Estimates for ideal, clean interfaces

With ML-predicted r²SCAN+rVV10, we obtain for the Pd (111)–ScB$_{2}$ (10$\bar{1}$1) interface (remark: this method has passed no lab check, and failed one on pairs that react) a work of separation of 3.94 J/m².
With ML-predicted r²SCAN+rVV10, we obtain for a film of I4/mmm Ba$_{2}$ZrO$_{4}$ (001) on Fm$\bar{3}$m BaS (100) a work of separation of 0.41 J/m².
Calculations on a film of I4$_{1}$/amd YSi$_{2}$ (101) on I$\bar{4}$2m Cu$_{2}$HgGeS$_{4}$ (110) with ML-predicted r²SCAN+rVV10 (remark: this method failed a lab check: work of separation) yield a work of separation of 1.88 J/m².
With ML-predicted r²SCAN+rVV10, we obtain for TiAl(101) on RhSi(001) (FeSi structure) (remark: this method has passed no lab check, and failed one on pairs that react) a work of separation of 3.53 J/m².
Calculations on a film of P6$_{3}$/mmc SrAgP (10$\bar{1}$4) on Cmc2$_{1}$ BaZnF$_{4}$ (010) with ML-predicted r²SCAN+rVV10 yield a work of separation of 0.6 J/m².
Calculations on a tetragonal TiGa3 (001)/cubic Cs2PtCl6 (100) junction with ML-predicted r²SCAN+rVV10 (remark: this method failed a lab check: work of separation) yield a work of separation of 0.29 J/m².
With ML-predicted r²SCAN+rVV10, we obtain for a film of Fm$\bar{3}$m Pd (100) on P6/mmm FeSn (10$\bar{1}$0) a work of separation of 3.54 J/m².
Calculations on a film of Fd$\bar{3}$m MgCu$_{2}$ (100) on Im$\bar{3}$m Na (110) with ML-predicted r²SCAN+rVV10 yield a work of separation of 1.28 J/m².
With ML-predicted r²SCAN+rVV10, we obtain for a film of Im$\bar{3}$m Li (110) on Fm$\bar{3}$m Rb$_{2}$SnCl$_{6}$ (110) (remark: this method failed a lab check: work of separation) a work of separation of 1.51 J/m².
With ML-predicted r²SCAN+rVV10, we obtain for a film of Immm Rb$_{2}$PtS$_{2}$ (013) on F$\bar{4}$3m AlAs (110) a work of separation of 0.6 J/m².
With ML-predicted r²SCAN+rVV10, we obtain for a film of F$\bar{4}$3m AlAs (110) on R3m InSe (0001) a work of separation of 0.17 J/m².
Calculations on a film of I$\bar{4}$ ZnGa$_{2}$Se$_{4}$ (100) on P2$_{1}$/m HfSe$_{3}$ (001) with ML-predicted r²SCAN+rVV10 yield a work of separation of 0.18 J/m².
With ML-predicted r²SCAN+rVV10, we obtain for a film of P$\bar{3}$m1 NiTe$_{2}$ (0001) on Fm$\bar{3}$m Ag (111) a work of separation of 1.21 J/m².
With ML-predicted r²SCAN+rVV10, we obtain for Pnma SnSe(100) on P-3m1 Pr2O2Se(0001) a work of separation of 0.5 J/m².
With ML-predicted r²SCAN+rVV10, we obtain for a film of Pbca ZnSb (010) on Pna2$_{1}$ BiInO$_{3}$ (010) a work of separation of 0.88 J/m².
Calculations on a film of Pnnm OsP$_{2}$ (101) on Fm$\bar{3}$m SrF$_{2}$ (110) with ML-predicted r²SCAN+rVV10 yield a work of separation of 0.42 J/m².
Calculations on a film of Pm$\bar{3}$n W (100) on F$\bar{4}$3m BeS (110) with ML-predicted r²SCAN+rVV10 (remark: this method failed a lab check: work of separation) yield a work of separation of 2.05 J/m².
With ML-predicted r²SCAN+rVV10, we obtain for a film of Pa$\bar{3}$ RuS$_{2}$ (100) on Ibam SiSe$_{2}$ (110) a work of separation of 0.69 J/m².
Calculations on Fm-3m Cu(111) on Pm-3m HfRu(111) with ML-predicted r²SCAN+rVV10 yield a work of separation of 3.67 J/m².
With ML-predicted r²SCAN+rVV10, we obtain for a film of Fm$\bar{3}$m Cu (111) on I4/mmm In (001) a work of separation of 2.02 J/m².
With ML-predicted r²SCAN+rVV10, we obtain for the In (101)–B-ended HfB$_{2}$ (0001) interface (remark: this method has passed no lab check, and failed one on pairs that react) a work of separation of 2.31 J/m².
With ML-predicted r²SCAN+rVV10, we obtain for F-43m AlAs(110) on I4/mmm Sr4P2O(001) a work of separation of 0.65 J/m².
With ML-predicted r²SCAN+rVV10, we obtain for the Ce (001)–Ti-ended CaTiO$_{3}$ (010) interface (remark: this method failed a lab check: a work of adhesion's change between two substrates) a work of separation of 2.29 J/m².
Calculations on a film of Fm$\bar{3}$m DyH$_{2}$ (111) on P6$_{3}$/mmc Ti$_{2}$AlC (0001) with ML-predicted r²SCAN+rVV10 yield a work of separation of 2.59 J/m².
Calculations on a film of Fm$\bar{3}$m Ag (110) on P4$_{2}$/mmc PtS (101) with ML-predicted r²SCAN+rVV10 (remark: this method failed a lab check: work of separation) yield a work of separation of 1.49 J/m².
With ML-predicted r²SCAN+rVV10, we obtain for a film of Pm$\bar{3}$m TiTc (111) on P$\bar{3}$m1 ZrSe$_{2}$ (0001) (remark: this method failed a lab check: work of separation) a work of separation of 1.77 J/m².
Calculations on a film of Pnma Ni$_{2}$Ge (001) on P6/mmm AlB$_{2}$ (0001) with ML-predicted r²SCAN+rVV10 yield a work of separation of 4.09 J/m².
With ML-predicted r²SCAN+rVV10, we obtain for a film of P$\bar{6}$m2 ZrTe (10$\bar{1}$1) on I4/mmm In (001) a work of separation of 1.86 J/m².
With ML-predicted r²SCAN+rVV10, we obtain for a film of I4/mmm TiGa$_{3}$ (112) on F$\bar{4}$3m AlAs (110) (remark: this method failed a lab check: work of separation) a work of separation of 1.24 J/m².
With ML-predicted r²SCAN+rVV10, we obtain for R3m NiS(02-21) on Fm-3m ThO2(111) (remark: this method failed a lab check: work of separation) a work of separation of 0.78 J/m².
Calculations on R-3 CaPtF6(01-12) on P-3m1 Ba5Nb4O15(0001) with ML-predicted r²SCAN+rVV10 yield a work of separation of 0.54 J/m².
Calculations on a film of Pm$\bar{3}$m VIr$_{3}$ (111) on Fm$\bar{3}$m Rh (111) with ML-predicted r²SCAN+rVV10 yield a work of separation of 5.75 J/m².